| crystal | symmetry | system | theory | remark | result |
|---|---|---|---|---|---|
| IrSr2O4 | #139 | (001) surface plane | ML-r2SCAN meta-GGA | - | adsorption energy of H by r2SCAN -0.3 eV |
| In3FeCu4Te8 | #81 | neutral Cu vacancy defect, Cu-rich conditions | ML-r2SCAN meta-GGA | - | formation energy 0.3 eV |
| CdAg2SiSe4 | #31 | - | ML-r2SCAN meta-GGA | - | mean lattice thermal conductivity with one isotope of each element at 300 K by the Boltzmann equation in r2SCAN 0.5 W/(m K) |
| ordered Hf0.5Ti0.5Ir3 | #225 | - | ML-r2SCAN meta-GGA | - | formation energy -0.8 eV per atom |
| Ga2Zn2Lu5YBa4O18 | #2 | - | ML-r2SCAN meta-GGA | without LO-TO splitting | highest zone-center phonon 697 cm⁻¹ |
| InGeNbO6 | #149 | at a temperature of 300 K | ML-r2SCAN meta-GGA | - | isotopically pure lattice thermal conductivity 9 W/(m K) |
| Ni(001) on LaGaO3(120) (orthorhombic perovskite structure) | - | - | ML-r²SCAN+rVV10 with HSE06 band edges | - | electron barrier 2.4 eV |
| GaScO3 | #194 | - | ML-r²SCAN+rVV10, averaged at 300 K | - | mean hole mass 1.8 mₑ |